ML estimates for known or invented materials (not first-principles results).

Compound  Symmetry  Case  Method  Remark  Result
a-ZnO-WO3 (46 mol% WO3, balance ZnO)  -  -  ML-r2SCAN+rVV10  a learned potential made the glass  material density 5.9 g/cm3
MgZn2RuO5  I4_1md  -  ML-r²SCAN  -  mean linear CTE at room temperature 6 ×10⁻⁶ K⁻¹
a-SnO2-HfO2-ZnO (35 mol% HfO2 and 16 mol% ZnO, balance SnO2)  -  -  ML-r2SCAN+rVV10  a learned potential made the glass  material density 7.5 g/cm3
Li2CaAt4  C2/m  (11-2) face  ML-r2SCAN+rVV10  -  surface energy γ 0.2 J/m²
Ti6RhPd2  P-3m1  -  ML-r²SCAN  -  formation enthalpy -0.5 eV per atom
V2Pb2Se3O11F4  Pbca  -  ML-r²SCAN  -  predicted band gap E_g 2.5 eV
ordered Hf0.5Ti0.5N  P4/mmm  -  ML-r²SCAN  -  ħω_p 7.9 eV
a-In2O3-ZnO-Al2O3 (31.9 mol% ZnO and 8.4 mol% Al2O3, balance In2O3)  -  -  ML-r2SCAN+rVV10  a learned potential made the glass  tensile modulus 108 GPa
P213 CoSi(100) on R3m GeTe(11-20)  -  -  ML-r2SCAN+rVV10 with HSE06 band edges  this method failed a lab check  Schottky barrier Φ_n 0.7 eV
Hf4Pb2C3  P-3m1  -  ML-r²SCAN  -  predicted band gap E_g 0.0 eV
a-ZnO-WO3-GeO2 (29 mol% WO3 and 12 mol% GeO2, balance ZnO)  -  -  ML-r2SCAN with HSE06's shift  a learned potential made the glass; this method failed a lab check  predicted E_g (Tauc) 4.0 eV
BaPt2As2  C2/m  -  ML-HSE06  -  predicted band gap E_g 0.0 eV
MnBO3  C2/c  (100) face, from the bulk band edges  ML-HSE06  -  valence band maximum below the vacuum level 7.2 eV
ordered Cs1.5K0.5MgBrF3  P-3m1  -  ML-r2SCAN+rVV10  -  average electron effective mass 0.4 mₑ
β-Al0.75In0.5Ga0.75O3–β-Al1.25Ga0.75O3 heterointerface, pseudomorphic on β-Al0.25Ga1.75O3(010)  -  -  an ML model of a dielectric-dependent hybrid + SOC  this method failed a lab check  CBM of β-Al1.25Ga0.75O3 relative to β-Al0.75In0.5Ga0.75O3 1.4 eV
Fe8In  C2/m  -  ML-r²SCAN  -  formation enthalpy 0.0 eV per atom
AlAs3S5Cl4  P2_1/m  -  ML-r2SCAN+rVV10  -  average electron effective mass 3 mₑ
hexagonal MoS2(0001) on top of TlBr(110), fit 3  -  -  ML-r2SCAN+rVV10 with HSE06 band edges  -  VBM of MoS2 relative to TlBr 0.1 eV
Ba3IrO6  Fm-3m  -  ML-r²SCAN  -  average electron effective mass 1.1 mₑ
Si0.15625Ge0.84375/Si0.25Ge0.71875Sn0.03125 on Si0.03125Ge0.96875(001)  -  -  ML-HSE06 + SOC  this method failed a lab check  VBM of Si0.15625Ge0.84375 relative to Si0.25Ge0.71875Sn0.03125 0.0 eV
YPd2Si  Pnma  -  ML-r²SCAN  -  ħω_p (r²SCAN) 2.5 eV
RaTeO3  P2_1/m  Ni_Ra defect  ML-r2SCAN with HSE06 band edges  further charges may be stable  (−1/0) level relative to the valence band maximum 3.1 eV
Y6NPt  I4/mmm  -  ML-r²SCAN  -  ħω_p 2.0 eV
SnWO4  Cmcm  (010) surface, from the bulk band edges  ML-HSE06  -  valence band maximum below the vacuum level 5.9 eV